A fitted model's guesses for possibly hypothetical materials

According to ML-HSE06 hybrid DFT, amorphous Si89Al8Ti3 oxynitride with 30% N (remark: a learned potential made the glass) has a predicted E_gap (incl. tail states) of 3.59 eV. At the ML-r2SCAN meta-GGA level, a dilute P solute in Ir (space group Fm-3m) shows an E_sol relative to the pure solute element of 1.24 eV. At the ML-r2SCAN meta-GGA level, In3 Li3 Ta10 Ti4 (space group Fd-3m) shows a plasma energy ħω_p of 2.26 eV. At the ML-r2SCAN+rVV10 with HSE06 band edges level, HfZrO4(001) [P2_1] [ferroelectric hafnia (100)]/BaSrTi2O6(100) [I4mm] [perovskite (110)] shows a valence band offset of the film with respect to the substrate of -0.44 eV. At the ML-r2SCAN meta-GGA level, a dilute Hf solute in La (space group P6_3/mmc) shows an E_sol relative to the pure solute element of 0.80 eV. At the ML-r2SCAN+rVV10 level, a-HfO2–P2O5–ZrO2–Ta2O5 (67.8 mol% HfO2, 10.5 mol% P2O5, 15.2 mol% ZrO2, 6.4 mol% Ta2O5) (remark: a learned potential made the glass) shows an elastic modulus (E) of 112 GPa. According to an ML model of a learned potential, amorphous Ta48S44Ti8 oxide has a density (d) of 4.73 g/cm³. At the ML-r2SCAN meta-GGA level, Al2 Hf1 Ni3 (space group P-3m1) shows a predicted bandgap of 0.00 eV. According to ML-r2SCAN+rVV10 with HSE06 band edges, a ZrC(100) contact to 1L ZrNCl (remark: this method failed a lab check) has an n-type Schottky barrier height of 0.05 eV. According to ML-r2SCAN+rVV10 with HSE06 band edges, monolayer HfS2 on In(001) (remark: this method failed a lab check) has an n-type Schottky barrier height of 0.27 eV. According to ML-r2SCAN+rVV10 with HSE06 band edges, AlGaN2(100) [Pmc2_1] [wurtzite (11-20)] covered by Zr2InN(10-10) [P6_3/mmc] (remark: this method failed a lab check) has an n-type Schottky barrier height of 1.71 eV. At the ML-r2SCAN meta-GGA level, Ag1 As1 O6 Te1 (space group P-31c) shows a high-frequency dielectric constant of 4.10. According to ML-r2SCAN meta-GGA, amorphous Co73B11Cu6Si10 (remark: a learned potential made the glass) has a per-atom formation energy of 0.01 eV atom⁻¹. According to ML-r2SCAN+rVV10 with HSE06 band edges, P63/mmc MnSb(10-10) on Fddd Ag2SO4(011) (remark: this method failed a lab check) has an n-type Schottky barrier height of 1.05 eV. At the ML-r2SCAN meta-GGA level, Nb1 S7 Y3 (space group P1) shows an enthalpy of formation of -1.93 eV atom⁻¹. At the ML-r2SCAN meta-GGA level, a neutral Sr vacancy in Sr2MgWO6 (space group Fm-3m) (Sr-rich) shows an energy of formation of 9.58 eV. At the ML-r2SCAN meta-GGA level, the ScNi2/ZnTe(001) metal-semiconductor junction shows an interface energy per unit area of 0.37 J/m². According to ML-HSE06 with spin–orbit coupling, In0.375Ga0.625P/Hg0.375Zn0.4375Cd0.1875S on GaAs(110) (remark: this method failed a lab check) has a conduction band offset of the second layer with respect to the first layer of -0.84 eV. According to an ML model of a dielectric-dependent hybrid with spin–orbit coupling, the β-Al0.5In0.25Ga1.25O3–β-AlGaO3 heterointerface on a (010) β-Al1.25Ga0.75O3 substrate (remark: this method failed a lab check) has a conduction band offset of the second layer with respect to the first layer of 1.00 eV. According to ML-HSE06 hybrid DFT, amorphous Ge20Te72Se8 (remark: a learned potential made the glass) has a predicted band gap excluding tail states of 1.33 eV. According to ML-r2SCAN meta-GGA, Au3RhCo2 (space group Immm) has a plasma energy ħω_p of 5.04 eV. At the ML-HSE06 with spin–orbit coupling level, Al0.75Ga0.25As0.625Sb0.375/Zn0.8125Cd0.1875S0.4375Te0.5625 on InP(001) (remark: this method failed a lab check) shows a valence band offset of the first layer with respect to the second layer of 0.50 eV. At the ML-r2SCAN with HSE06's shift level, a-SiO2–Ga2O3 (88.3 mol% SiO2, 11.7 mol% Ga2O3) (remark: a learned potential made the glass; this method failed a lab check) shows a predicted optical gap E_opt from Tauc extrapolation of 5.48 eV. According to ML-HSE06 hybrid DFT, Br6 Mn1 Rb2 (space group Fm-3m) has a high-frequency dielectric constant of 4.35. According to ML-r2SCAN+rVV10 with HSE06 band edges, CuAu(101) on ZrO2(101) (tetragonal zirconia structure) has an n-type Schottky barrier height of 1.83 eV. At the ML-r2SCAN meta-GGA level, O5 V2 (space group C2/c) shows an average linear thermal expansion coefficient at room temperature of 8.6 ×10⁻⁶ K⁻¹. At the ML-DFT (PBEsol) level, Ga9 V4 Zn1 (space group I-42d) shows a ρ(300 K) of 69 μΩ-cm. According to ML-r2SCAN meta-GGA, ScC3O3 (space group C2/c) (temperature: 300) has an average lattice thermal conductivity κL at room temperature without isotope scattering (Boltzmann transport equation, r2SCAN) of 4.9 W/mK. According to ML-r2SCAN+rVV10, Al(111) on KMgF3(110) (cubic perovskite structure) (remark: this method failed a lab check) has a work of separation (WoS) of 0.50 J/m². At the ML-HSE06 with spin–orbit coupling level, In0.1875Ga0.8125As0.6875Sb0.3125/Hg0.4375Zn0.5625S0.4375Se0.4375Te0.125 on GaP0.5Sb0.5(001) (remark: this method failed a lab check) shows a valence band offset of the first layer with respect to the second layer of 0.85 eV. At the ML-r2SCAN meta-GGA level, W3Hf on amorphous Al2O3 with 2 O/nm² between them (remark: a learned potential made the glass; this method failed a lab check) shows an effective work function of the metal on the dielectric of 4.00 eV. At the ML-r2SCAN meta-GGA level, a-HfO2–B2O3–SrO–Al2O3 (82.8 mol% HfO2, 4.8 mol% B2O3, 9.7 mol% SrO, 2.7 mol% Al2O3) (remark: a learned potential made the glass) shows an ε(0) of 16.5.